ML estimates for known or invented materials.

We ran ML-DFT-r2SCAN on Tl4Zn3F10 in I4/mmm and found that its conduction-band effective mass is 0.65 m₀.
We ran ML-DFT-r2SCAN on Rb2CuPtH6 in I4/mmm and found that its conduction-band effective mass is 0.70 m₀.
We ran ML-r2SCAN+U+rVV10 on LiTiV2F15 in P21 and found that its conduction-band effective mass is 28 m₀.
We ran ML-DFT-r2SCAN on Bi2MgZrO6 in P1 and found that its conduction-band effective mass is 0.56 m₀.
When C7H7LaCrN in P21/c is calculated with ML-r2SCAN+rVV10, the conduction-band effective mass is 6.6 m₀.
We ran ML-r2SCAN+U on BaTi11O20 in P-1 and found that its conduction-band effective mass is 12.2 m₀.
We ran ML-r2SCAN+rVV10 on K2PaSeS2 in P-1 and found that its conduction-band effective mass is 9.1 m₀.
When RbAc2Se4 in P-1 is calculated with ML-r2SCAN+rVV10, the conduction-band effective mass is 1.02 m₀.
When C14H20BClFeOSn in P-1 is calculated with ML-r2SCAN+rVV10, the conduction-band effective mass is 8.6 m₀.
We ran ML-r2SCAN+rVV10 on lead(II) fluoride in Pnma and found that its conduction-band effective mass is 0.94 m₀.
When Si9As6Ir10S15 in R-3 is calculated with ML-DFT-r2SCAN, the conduction-band effective mass is 0.96 m₀.
When Cs6NiSi2S8 in P-1 is calculated with ML-DFT-r2SCAN, the conduction-band effective mass is 12.0 m₀.